Output of a DFT surrogate for materials that may not exist

1. GaMn3B2 (P6/mmm, no. 191): ML-r2SCAN interband imaginary permittivity ε″ at 2 eV 22
2. U6Nb2V4CN10 (I4/mmm, no. 139): ML-r2SCAN interband imaginary permittivity ε″ at 2 eV 17
3. Ag5Si4Ga2 (C2/m, no. 12): ML-r2SCAN interband imaginary permittivity ε″ at 2 eV 26
4. La2ZrTi3Zn6 (Cm): ML-r2SCAN interband imaginary permittivity ε″ at 2 eV 23
5. PdVRh2 (P2_1/m, no. 11): ML-r2SCAN interband imaginary permittivity ε″ at 2 eV 45
6. La16Hf3Ta21Zn8Au16 (Cmcm, no. 63): ML-r2SCAN interband imaginary permittivity ε″ at 2 eV 21
7. Mn8Cr3Ni8P7Rh3 (Fm-3m, no. 225): ML-r2SCAN interband imaginary permittivity ε″ at 2 eV 19
8. Ca4AuPt (C2/c, no. 15): ML-r2SCAN interband imaginary permittivity ε″ at 2 eV 9
9. PtCu6Ge2 (P-62m, no. 189): ML-r2SCAN interband imaginary permittivity ε″ at 2 eV 18
10. Th3GaS (P63/mmc): ML-r2SCAN interband imaginary permittivity ε″ at 2 eV 23
11. ZrVZnAl (F-43m, no. 216): ML-r2SCAN interband imaginary permittivity ε″ at 2 eV 22
12. Y3Cd3Si3Ni4 (P4mm, no. 99): ML-r2SCAN interband imaginary permittivity ε″ at 2 eV 15
13. Cr2Pt2Au (I4mm, no. 107): ML-r2SCAN interband imaginary permittivity ε″ at 2 eV 24
14. NdRhSn (P-62m, no. 189): ML-r2SCAN interband imaginary permittivity ε″ at 2 eV 21
15. Zr3Zn3SbRh2 (Pmmm, no. 47): ML-r2SCAN interband imaginary permittivity ε″ at 2 eV 24
16. Cu8Si3PTe4 (R-3m, no. 166): ML-r2SCAN interband imaginary permittivity ε″ at 2 eV 16
17. Ba6RhAgAu2 (R3): ML-r2SCAN interband imaginary permittivity ε″ at 2 eV 9
18. Au8Ag2Ga (P-62m): ML-r2SCAN interband imaginary permittivity ε″ at 2 eV 7
19. osmium disilicide (OsSi2) (C2/m, no. 12): ML-r2SCAN interband imaginary permittivity ε″ at 2 eV 5.4
20. Cu3Au2Al (Cmmm, no. 65): ML-r2SCAN interband imaginary permittivity ε″ at 2 eV 5.4
21. Y2MgGa2 (C2/m, no. 12): ML-r2SCAN interband imaginary permittivity ε″ at 2 eV 16
22. Zn3NiIrO (Cm, no. 8): ML-r2SCAN interband imaginary permittivity ε″ at 2 eV 17
23. Pd5HgSb (P4/mmm, no. 123): ML-r2SCAN+rVV10 interband imaginary permittivity ε″ at 2 eV 19
24. Ca8Au2Bi (C2/m): ML-r2SCAN interband imaginary permittivity ε″ at 2 eV 10